Learned estimates of DFT results for materials that may not exist (not calculations):

ML-r2SCAN with HSE06 band edges predicts that the ZnTe(001)/Pt7Cu interface (remark: this method failed a lab check) has an electron barrier of 1.36 eV.
ML-r2SCAN predicts that amorphous In82Zn10Ni8 oxide (remark: a learned potential made the glass) has a static dielectric constant of 15.8.
ML-r2SCAN+rVV10 gives triclinic C32H22F2N2O4Pt (#2) a mean electron mass of 7.3 electron masses.
ML-r2SCAN+rVV10 with HSE06 band edges predicts that CaNb2O4(010) on SrGd2O4(001) (remark: 4f levels left out) has a valence offset (film less substrate) of 4.02 eV.
ML-r2SCAN+rVV10 gives Fm-3m KH(100) on Cmc21 BaMgF4(010) (remark: this method failed a lab check) a work of separation of 0.41 J/m².
ML-r2SCAN gives Ac2WO6 (Pmn21) (at 300 K) an isotopically pure lattice thermal conductivity of 1.78 W/(m K).
ML-r2SCAN+rVV10 predicts that amorphous Hf80W11Zr9 oxide (remark: a learned potential made the glass) has a density of 8.62 g/cm³.
ML-r2SCAN predicts that TaPt2 on β-Ga2O3(001) has an interface energy of 1.47 J/m².
ML-r2SCAN+rVV10 with HSE06 band edges predicts that KBr(100) on AlAs(110) has a valence offset (film less substrate) of -2.14 eV.
ML-HSE06 gives SrPt2S3 (P41212) an energy of formation of -1.11 eV per atom.
ML-r2SCAN predicts that Si–Ti–O glass (27.7 at.% Si, 5.7 at.% Ti and 66.7 at.% O) (remark: a learned potential made the glass) has an estimated gap with tail states of 3.88 eV.
ML-r2SCAN+rVV10 predicts that SnGeTeSe glass (atomic ratio Sn:Ge:Te:Se = 9:71:11:9) (remark: a learned potential made the glass) has a density of 5.43 g/cm³.